Predictions of a model fitted to DFT for known or invented materials.

1. amorphous Ge15As16S69: an ML model of a learned potential mass per unit volume 2.55 g/cc
2. orthorhombic CuHg2AlSe4 (space group Pmn21, orthorhombic): ML-r²SCAN+rVV10 (remark: without LO-TO splitting) maximum zone-center phonon frequency (no LO-TO splitting) 358 1/cm
3. orthorhombic NaVO3 (space group Pbcn, orthorhombic), migration of the vanadium interstitial, ion charge: 3, path: the easiest: ML-r²SCAN on a learned potential's paths diffusion energy barrier 1.09 eV
4. hexagonal Ba2Si8Ir3Pt3 (space group P-6m2, hexagonal): ML-r²SCAN G-modulus 63 GPa
5. In0.1875Al0.8125N/Al0.875Ga0.125N on ZnO(0001): ML-HSE06 with spin–orbit coupling (remark: this method failed a lab check) valence band offset of In0.1875Al0.8125N with respect to Al0.875Ga0.125N 0.05 eV
6. amorphous N56Al44 oxide: ML-r²SCAN with HSE06's shift (remark: a learned potential made the glass; this method failed a lab check) estimated Tauc-plot optical bandgap 4.66 eV
7. hexagonal BaAgP (space group P63/mmc, hexagonal), C_{P}: ML-HSE06 (remark: further charges may be stable) charge-state transition level (0/1−) referenced to the VBM 0.13 eV
8. junction between In0.625Ga0.375P0.625Sb0.375 and Cd0.8125Mg0.1875S0.875Te0.125 on InP(001): ML-HSE06 with spin–orbit coupling (remark: this method failed a lab check) conduction band offset of Cd0.8125Mg0.1875S0.875Te0.125 with respect to In0.625Ga0.375P0.625Sb0.375 -0.15 eV
9. N–O glass (26 at.% N and 74 at.% O, 2.123 g/cc): ML-r²SCAN+rVV10 (remark: a learned potential made the glass) modulus of elasticity in tension 65 GPa
10. monoclinic CaBe2S3 (space group Cc, monoclinic), Li_{Ca}: ML-r²SCAN with HSE06 band edges (remark: further charges may be stable) charge-state transition level (0/1−) referenced to the VBM 0.73 eV
11. junction between KNbO3 and BaZrO3 on Ba0.5Sr0.5TiO3(001): an ML model of a dielectric-dependent hybrid with spin–orbit coupling (remark: this method failed a lab check) valence band offset of KNbO3 with respect to BaZrO3 0.24 eV
12. orthorhombic Sc7Ir3 (010) surface (space group Cmmm, orthorhombic): ML-r²SCAN electron work function 3.12 eV